Estimates, from a fitted model

# ML-estimated band gap [eV]
In32Te21Ir6 | 0.47
Ca2Pb0.3Ge0.7O4 | 3.7
RhBa₃ClO₄ | 1.8
Pd₃K₂S₄ | 1.6
GdSb₂ClO₄ | 2.3
Ni₀.₉₃Co₀.₀₇S₂ | 0.53
Ag₂TiCs₂O₄ | 3.0
Sm₃FeTe₃O₃ | 0.61
Tl6SeI0.8Cl3.2 | 2.1
Lu₂Se₂O₇ | 4.8
CoSrO₂ | 2.1
BeGeCu₂Se₄ | 1.6
Zr3SiO8 | 5.7
Cd₂Na₂S₃ | 2.7
Rb0.5Cs0.5Cl | 8.1
KSc(SO3)2 | 5.6
Pb₂Sb₁.₉₆S₀.₀₄Te₂Se₃ | 0.46
PtTl₄I₆ | 1.5
Sr4O0.7Se0.3Br6 | 5.3
AgIn₂S₃Br | 2.0
Cu₃DyCs₂Se₄ | 1.8
Gd₀.₉₄Eu₀.₀₆Al₃B₄O₁₂ | 6.4
AgSbSO | 2.1
Br₂Ni₆Se₅ | 0.75
RbAlHfS4 | 2.9
Na3MoAsO3 | 2.1
Gd₂Be₁.₄₇Zn₀.₅₃GeO₇ | 5.8
Co₀.₇₆Ni₀.₂₄TiO₃ | 2.2
InCuSe₁.₆₁S₀.₃₉ | 1.1
Ge0.85Sn0.15 (Fd-3m) | 0.39
Nd₅Te₇ (C2/m, no. 12) | 1.0
Si3Rh2SO10 | 2.8